Estimated by a model fitted to DFT

{"compound": "SiSe2 (110) (Ibam) on a MgGeO3 (110) (C2/c) substrate", "method": "estimated r2SCAN+rVV10", "ideal work of separation [J/m^2]": 0.29}
{"compound": "P63/mmc Pm(0001) on Fm-3m TiC(100)", "method": "estimated r2SCAN+rVV10", "ideal work of separation [J/m^2]": 2.64}
{"compound": "HfC (100) (Fm-3m) on a Cu3Au (100) (Pm-3m) substrate", "method": "estimated r2SCAN+rVV10", "ideal work of separation [J/m^2]": 2.7}
{"compound": "Pm-3m CsPbF3(110) on Cmcm AgCuS(010)", "method": "estimated r2SCAN+rVV10", "ideal work of separation [J/m^2]": 0.5}
{"compound": "I4/mmm Ca4Sb2O(001) on F-43m YPtSb(100)", "method": "estimated r2SCAN+rVV10", "ideal work of separation [J/m^2]": 1.59}
{"compound": "C2 Ni5Ge3(110) on P63/mmc Zr(10-10)", "method": "estimated r2SCAN+rVV10", "ideal work of separation [J/m^2]": 4.26}
{"compound": "Pm-3m PrMg(100) on P4/n SrBr2(001)", "method": "estimated r2SCAN+rVV10", "remark": "this method failed a lab check: work of separation", "ideal work of separation [J/m^2]": 0.72}
{"compound": "Mo3Te4 (10-11) (R-3) on a ZnSiN2 (010) (Pna2_1) substrate", "method": "estimated r2SCAN+rVV10", "remark": "this method failed a lab check: work of separation", "ideal work of separation [J/m^2]": 0.96}
{"compound": "interface between Bi (0001) and Si-terminated RuSi (111)", "method": "estimated r2SCAN+rVV10", "remark": "this method has passed no lab check, and failed one on pairs that react", "ideal work of separation [J/m^2]": 0.87}
{"compound": "Pt (111) (Fm-3m) on an Al4CO4 (110) (Cmc2_1) substrate", "method": "estimated r2SCAN+rVV10", "remark": "this method failed a lab check: work of separation", "ideal work of separation [J/m^2]": 1.14}
{"compound": "Pnnm CuSe2(010) on Pca21 ZrO2(210)", "method": "estimated r2SCAN+rVV10", "remark": "this method failed a lab check: work of separation", "ideal work of separation [J/m^2]": 0.66}
{"compound": "Ca(111) on PtSi(111) (MnP structure)", "method": "estimated r2SCAN+rVV10", "remark": "this method has passed no lab check, and failed one on pairs that react", "ideal work of separation [J/m^2]": 2.65}
{"compound": "Fm-3m YB12(110) on Ama2 Sr2GeSe4(100)", "method": "estimated r2SCAN+rVV10", "remark": "this method failed a lab check: work of separation", "ideal work of separation [J/m^2]": 1.15}
{"compound": "interface between Ru (0001) and VB (101)", "method": "estimated r2SCAN+rVV10", "remark": "this method has passed no lab check, and failed one on pairs that react", "ideal work of separation [J/m^2]": 4.8}
{"compound": "interface between V (110) and ReO3 (110)", "method": "estimated r2SCAN+rVV10", "remark": "this method has passed no lab check, and failed one on pairs that react", "ideal work of separation [J/m^2]": 3.84}
{"compound": "P-3m1 NiTe2(0001) on P-3m1 TiTe2(0001)", "method": "estimated r2SCAN+rVV10", "ideal work of separation [J/m^2]": 0.42}